Machine-learning estimates, not calculations

a titanium carbide (100)/calcium(110) stack was studied in surrogate r2SCAN+rVV10, where its work of separation per unit area equals 1.44 J/m².